## cubic YNiSb(100)/orthorhombic AlGaN2(100) [wurtzite (11-20)] interface
ML-r2SCAN+rVV10 with HSE06 band edges results
valence band step from AlGaN2 to YNiSb: 2.51 eV

## Cu3Au(111) on Pd2Si(11−21) (Fe2P structure)
ML-r2SCAN+rVV10 results
remark: this method failed a lab check
separation work: 2.84 J/m^2

## Sr2FeSiO6 (No. 139)
ML-r2SCAN+U results
E_form: -2.69 eV per atom

## a-HfO2 with a Ni3La overlayer
ML-r²SCAN results
remark: a learned potential made the glass
work per unit area to separate the interface without relaxation: 2.49 J/m^2

## cubic lead fluoride (111)/tetragonal tantalum dioxide (100) stack
ML-r2SCAN+rVV10 results
remark: this method failed a lab check
ideal work of separation (W_sep): 1.36 J/m^2

## Al9Ni18PdW4 (No. 111), (101) face
ML-r²SCAN results
work function φ: 4.73 eV

## NaAl(PO4)F (No. 11)
ML-r²SCAN results
static dielectric constant: 6.9

## TiPd5Al4 (No. 123), (001) face
an ML model of the study of adsorption in HSE06 (starting from r2SCAN+rVV10's structures) results
adsorption energy E_ads of O at the HSE06 level: -1.00 eV

## Np3Tl6SiPb3S13 (No. 2)
ML-r2SCAN+rVV10 results
E_form: -1.03 eV per atom

## Sr0.5Ca0.5Hf0.25Sn0.75O3/lead hafnate heterojunction, coherently strained to (001)-oriented SrZr0.75Sn0.25O3
an ML model of a dielectric-dependent hybrid+SOC results
remark: this method failed a lab check
conduction band step from Sr0.5Ca0.5Hf0.25Sn0.75O3 to PbHfO3: -0.28 eV

## Al2MoO6 (Pbcn)
ML-HSE results
estimated energy gap: 3.16 eV

## RaMg3(CO3)4 (No. 155), O_i center
ML-HSE results
remark: further charges may be stable
acceptor level (1-/0) above E_v: 2.47 eV

## YAg3PdO4 (No. 2), (1-10) face
ML-r²SCAN results
ionization potential (IP): 5.12 eV

## iridium oxide/AlGaAs2(001) interface
ML-r²SCAN results
interface energy E_int: -4.16 J/m^2

## amorphous Ta55Ge25Zr20 oxide
ML-r²SCAN results
remark: a learned potential made the glass
static dielectric constant: 15.3

## nickel monoaluminide (110) coating on barium tungstate (101)
ML-r2SCAN+rVV10 with HSE06 band edges results
Schottky barrier to the conduction band: 2.23 eV

## cobalt(0001)/single-layer palladium disulfide
ML-r2SCAN+rVV10 results
energy per unit area to separate the interface into unrelaxed slabs: 2.22 J/m^2

## bcc copper, Nb as a dilute alloying solute
ML-r²SCAN results
impurity solution energy relative to its pure element: 1.33 eV

## non-crystalline 98SiO2–2Y2O3 (mol%)
ML-r2SCAN with HSE06's shift results
remark: a learned potential made the glass; this method failed a lab check
estimated Tauc gap: 7.25 eV

## LiBa3SbO6 (No. 167)
ML-r²SCAN results
static dielectric constant: 17.3

## non-crystalline 47.2TiO2–43.1ZrO2–7.2ZnO–2.6Bi2O3 (mol%)
ML-r²SCAN results
remark: a learned potential made the glass
static dielectric constant: 26.4

## RbCaI3 (No. 127), (100) face, from the bulk band edges
ML-r2SCAN+rVV10 results
ionization potential (IP): 6.70 eV

## HgZn3S4 (No. 31), F_S center
an ML model of the study of a defect (r2SCAN, against HSE06's band edges) results
remark: further charges may be stable
defect formation energy for a midgap Fermi level, minimized over the allowed atomic chemical potentials: 0.98 eV

## Pt3Te7 (No. 147), (0001) face
ML-r²SCAN results
work function φ: 4.69 eV

## Li3VO4 (trilithium vanadate) (No. 62), T = 300 K
ML-r²SCAN results
phonon thermal conductivity of the isotopically pure crystal: 11.9 W m⁻¹ K⁻¹

## Ba2Y2S5 (No. 11), Mg_Y center
ML-r2SCAN+rVV10 with HSE06 band edges results
remark: further charges may be stable
acceptor level (1-/0) above E_v: 0.59 eV

## TaCrC2 (No. 166)
ML-r²SCAN results
ω_p: 2.82 eV

## BeZnSn2N4 (No. 82), V_N center
ML-r2SCAN with HSE06 band edges results
remark: further charges may be stable
acceptor level (1-/0) above E_v: 1.95 eV

## Sr5Ir4As4Br2F4 (No. 139)
ML-r²SCAN results
E_form: -2.15 eV per atom

## non-crystalline 69.5Al2O3–30.5SiO2 (mol%)
an ML model of a learned potential results
density: 2.81 g/cc

## Ga2Se3 (gallium sesquiselenide) (No. 9), (010) face
ML-r2SCAN+rVV10 results
ionization potential (IP): 5.78 eV

## BiMgSiF9 (C2)
ML-r²SCAN results
bulk modulus B: 46.5 GPa